Surrogate-model predictions

According to ML-r²SCAN+rVV10, a face-centered cubic Ni(110)/trigonal Co2AlSi2(0001) stack has a separation work of 4.8 J m⁻².
At the ML-r²SCAN+rVV10 level, a trigonal Ta2C(0001)/orthorhombic CaAg(001) stack shows a separation work of 2.4 J m⁻².
At the ML-r²SCAN+rVV10 level, a hexagonal Zr(0001)/hexagonal Y5Ge3(0001) stack shows a separation work of 2.8 J m⁻².
According to ML-r²SCAN+rVV10, a cubic TaIr3(111)/L21 Co2MnAl(110) stack has a separation work of 4.9 J m⁻².
At the ML-r²SCAN+rVV10 level, a tetragonal CdSiAs2(110)/rhombohedral SrCN2(11-20) stack shows a separation work of 0.8 J m⁻².
At the ML-r²SCAN+rVV10 level, P63/mmc BaAgP(0001) on P42/mnm MgH2(100) shows a separation work of 0.5 J m⁻².
According to ML-r²SCAN+rVV10, a WC-type MoP(10-11)/tetragonal Ta2Se(001) stack has a separation work of 1.1 J m⁻².
According to ML-r²SCAN+rVV10, a L10 MnPt(110)/tetragonal ZnSiAs2(110) stack (remark: this method failed a lab check: work of separation) has a separation work of 2 J m⁻².
According to ML-r²SCAN+rVV10, a hexagonal Hf5Al3N(10-10)/cubic Ir(110) stack has a separation work of 5.5 J m⁻².
At the ML-r²SCAN+rVV10 level, a MoSi2-type TaNi2(001)/monoclinic Pt6Si5(001) stack shows a separation work of 4.3 J m⁻².
According to ML-r²SCAN+rVV10, an ε-GaSe(0001)/orthorhombic AlInN2(110) [wurtzite (10-10)] stack has a separation work of 0.4 J m⁻².
At the ML-r²SCAN+rVV10 level, a tetragonal Ta2Ni(110)/cubic CdS(111)A stack (remark: this method failed a lab check: work of separation) shows a separation work of 2.9 J m⁻².
At the ML-r²SCAN+rVV10 level, a hexagonal MnAs(10-10)/monoclinic NbSe3(10-1) stack shows a separation work of 0.4 J m⁻².
At the ML-r²SCAN+rVV10 level, a cubic Nb3Pt(100)/rhombohedral NaHF2(01-12) stack (remark: this method failed a lab check: work of separation) shows a separation work of 1 J m⁻².
According to ML-r²SCAN+rVV10, a tetragonal Hf3Si2(110)/orthorhombic Ca2Si(001) stack (remark: this method failed a lab check: work of separation) has a separation work of 2.1 J m⁻².
At the ML-r²SCAN+rVV10 level, a tetragonal Cr5B3(001)/orthorhombic Bi2TeO6(010) stack (remark: this method failed a lab check: work of separation) shows a separation work of 4.1 J m⁻².